Calculated results with some random noise added

alpha-Al2O3 [R-3c], Ca at a site normally held by Al and one Ga atom in place of a host Al atom on neighbouring sites
functional: approximate HSE06
fixed-charge binding energy for Ca_Al(0) + Ga_Al(0) → Ca_Al–Ga_Al(0): -0.35 eV

2H-WSe2, substitutional Nb on the W sublattice next to a missing Se atom
functional: approximate HSE06
binding energy (Fermi level at the conduction band's bottom): -0.31 eV

wurtzite GaN [P63mc], one F atom in an interstitial position next to substitutional Be on the Ga site
functional: approximate HSE06
remark: Be_Ga–F_i can rearrange into a lower defect; F_i can rearrange into a lower defect
association energy for Be_Ga(-1) + F_i(-1) → Be_Ga–F_i(-2): -0.36 eV

wurtzite BeO [P63mc], first-neighbour pair formed by an empty O lattice site and F occupying one O site
functional: approximate HSE06
binding energy for all-neutral constituents: 1.3 eV

beta-Si3N4, first-neighbour pair formed by one Hf atom in place of a host Si atom and the Al_Si substitutional defect
functional: approximate HSE06
remark: some electrons of Al_Si–Hf_Si(-3) may be the host's own; some electrons of Hf_Si(-2) may be the host's own
binding energy associated with Al_Si(-1) + Hf_Si(-2) → Al_Si–Hf_Si(-3): -1.02 eV

bixbyite In2O3 [Ia-3], O interstitial directly beside one Hf atom in place of a host In atom
functional: approximate HSE06
pair binding energy for a Fermi level at mid-gap: 0.63 eV

silicon, complex of substitutional bismuth on the silicon sublattice and a nitrogen interstitial
functional: approximate HSE06
charge-conserving binding energy for Bi_Si(+1) + N_i(0) → Bi_Si–N_i(+1): 0.49 eV

wurtzite AlN, vacant Al site beside C substituting for N
functional: approximate HSE06
remark: C_N–v_Al can rearrange into a lower defect; v_Al can rearrange into a lower defect
complex binding energy, C_N(-1) + v_Al(-1) → C_N–v_Al(-2): 0.45 eV

SiGe, ordered as zinc blende (the real alloy is random), Ga at a Si site paired with Sb at a Si site
functional: approximate HSE06
Fermi-level-dependent binding energy at the conduction band's bottom: 0.02 eV

cubic BN, C on the N site paired with a vacancy on the N site
functional: approximate HSE06
remark: C_N–v_N can rearrange into a lower defect; v_N can rearrange into a lower defect
stabilization energy of the pair in C_N(0) + v_N(+1) → C_N–v_N(+1): 1.31 eV

molybdenite (MoS2) [P63/mmc], nearest-neighbour pair of a single C atom replacing S and the Ti_Mo substitutional defect
functional: approximate HSE06
binding energy (positive if they attract) (Fermi level at mid-gap): -0.01 eV

monoclinic HfO2 [P21/c], N_O-Nb_Hf complex
functional: approximate HSE06
fixed-charge binding energy (q = -1): 0.15 eV